{"compound": "tetragonal Zr₄PdAg", "space_group": "P4/mmm", "method": "ML-r2SCAN meta-GGA", "volume-normalised absorption cross-section of a small spherical particle in water over 700–1350 nm [μm²/μm³]": 4.2}
{"compound": "tetragonal V₂FeNbRh₂Zn₂", "space_group": "P-4m2", "method": "ML-r2SCAN meta-GGA", "reflectance at the dip [%]": 55}
{"compound": "tetragonal Rh₉O₂Sb", "space_group": "P4/mmm", "method": "ML-r2SCAN meta-GGA", "ρ_calc [g/cm^3]": 11}
{"compound": "orthorhombic HfAs₂", "space_group": "Pnnm", "method": "ML-r2SCAN meta-GGA", "average imaginary part of the interband relative permittivity (800–2500 nm)": 26}
{"compound": "tetragonal Sc₂N", "space_group": "P4₂/mnm", "method": "ML-r2SCAN meta-GGA", "imaginary part of the dielectric constant due to interband transitions at 1.25 eV": 13}
{"compound": "hexagonal Hf₃Co₂Ge₃", "space_group": "P-62m", "method": "ML-r2SCAN meta-GGA", "C44 [GPa]": 104}
{"compound": "cubic Hf₃Ac₂Te₅", "space_group": "I-43m", "method": "ML-r2SCAN meta-GGA", "αh": 0.6}
{"compound": "monoclinic NaNb₃O₈", "space_group": "C2/c", "system": "temperature: 300 K", "method": "ML-r2SCAN meta-GGA", "wave-like tunneling share of κL in percent": 26}
{"compound": "monoclinic Ba₃TaO₆", "space_group": "C2/m", "method": "ML-r2SCAN meta-GGA", "lightness in the CIE L*a*b* color space": 32}
{"compound": "LaTeO4", "space_group": "C2/c", "system": "at 300 K", "method": "ML-r2SCAN meta-GGA", "lattice contribution to the thermal conductivity [W/m-K]": 2.9}
{"compound": "Lu4Al2O9", "space_group": "P21/c", "method": "ML-DD-r2SCANH", "energy by which the lowest direct gap exceeds the band gap with the DD-r2SCANH functional [eV]": 0.02}
{"compound": "tetragonal BaLa₂O₂F₄", "space_group": "I4/mmm", "method": "ML-r2SCAN meta-GGA", "average acoustic velocity [km s⁻¹]": 3.0}
{"compound": "monoclinic Ag₂CdSnSeS₃", "space_group": "Cm", "system": "Bi_S", "method": "ML-r2SCAN+rVV10 with HSE06 band edges", "remark": "further charges may be stable", "(-/0) charge transition level below the CBM [eV]": 0.1}
{"compound": "MnB4O7", "space_group": "Pmn21", "method": "ML-r2SCAN meta-GGA", "electron effective mass along [001] [m_e]": 11}
{"compound": "orthorhombic Y₂ScIn", "space_group": "Imm2", "method": "ML-r2SCAN meta-GGA", "volume-normalised absorption cross-section of a small spherical particle in water over 700–1350 nm [μm²/μm³]": 6.2}
{"compound": "orthorhombic Zr₂CuSi", "space_group": "Pnma", "method": "ML-r2SCAN meta-GGA", "volume-normalised absorption cross-section of a small spherical particle in water over 400–700 nm [μm²/μm³]": 16}